# ML estimates for possibly hypothetical materials (not first-principles results)

Y4AsTeSe2 (Pm); ML-r²SCAN; colour CIELAB (L*): 50.9
Ni2Zn5 (C2/c); ML-r²SCAN; colour CIELAB (L*): 77.3
Ta4Ge (P2); ML-r²SCAN; colour CIELAB (L*): 79.4
HfMgZr8AsN5 (P1); ML-r²SCAN; colour CIELAB (L*): 76.7
Ir5Ga4Sn (P4/mmm); ML-r²SCAN; colour CIELAB (L*): 75.5
TiAgAu (Imm2); ML-r²SCAN; colour CIELAB (L*): 77.4
Ni2PdTe2 (P-3m1); ML-r²SCAN; colour CIELAB (L*): 77.7
LaNiYGe2 (P4/nmm); ML-r²SCAN; colour CIELAB (L*): 73.5
SrY3Pt2 (Pmc21); ML-r²SCAN; colour CIELAB (L*): 76.0
Ba8Sr3 (C2/m); ML-r²SCAN; colour CIELAB (L*): 81.6
ScZr2Se (Pnma); ML-r²SCAN; colour CIELAB (L*): 77.4
Ti3NiY (Cmcm); ML-r²SCAN; colour CIELAB (L*): 79.3
Y2Al5CuGe2 (P4/mbm); ML-r²SCAN; colour CIELAB (L*): 81.5
TiGePd6Pt6Au2 (R3m); ML-r²SCAN; colour CIELAB (L*): 84.1
AlAu8In2 (C2/m); ML-r²SCAN; colour CIELAB (L*): 88.4
Mg2Au3Zn (P4/mmm); ML-r²SCAN; colour CIELAB (L*): 93.4
Sr3Pd4In2 (P321); ML-r²SCAN; colour CIELAB (L*): 77.7
Mg7Ag5In (Imm2); ML-r²SCAN; colour CIELAB (L*): 92.4
SrMgPdGa2 (P4/nmm); ML-r²SCAN; colour CIELAB (L*): 86.3
Pd2InP (Pmmn); ML-r²SCAN; colour CIELAB (L*): 79.2
Ba3CaMg4Al4V8 (P63/mmc); ML-r²SCAN; colour CIELAB (L*): 77.7
BaIrZnGa2 (P4/mmm); ML-r²SCAN; colour CIELAB (L*): 71.6
V2Ni3Si (P63/mmc); ML-r²SCAN; colour CIELAB (L*): 80.9
IrPd4La5 (P4/mmm); ML-r²SCAN; colour CIELAB (L*): 75.7
Ca2La3In (R-3m); ML-r²SCAN; colour CIELAB (L*): 83.5
Zr4AsTe3 (I4/mmm); ML-r²SCAN; colour CIELAB (L*): 69.9
Y2HfRuTi2Al3 (Amm2); ML-r²SCAN; colour CIELAB (L*): 77.0
Sr8Mg6Sc4Al3Zn3 (P4/mmm); ML-r²SCAN; colour CIELAB (L*): 79.6
Sr2Pd2Au2P3 (I-4m2); ML-r²SCAN; colour CIELAB (L*): 70.4
Ca8Re3Ag4RuN4 (Cmmm); ML-r²SCAN; colour CIELAB (L*): 77.4
Sc2TiMo (Pmm2); ML-r²SCAN; colour CIELAB (L*): 78.3
HfZr2Sc5P4Pd4 (P-1); ML-r²SCAN; colour CIELAB (L*): 72.0